Estimates from a network trained on simulations for real and hypothetical materials (not first-principles results)

We ran ML-RPBE on a (100)-oriented surface of PrCo2Ge (space group Pmma) and found that its DFT-RPBE adsorption energy E$_{ads}$ of N is -0.8 eV.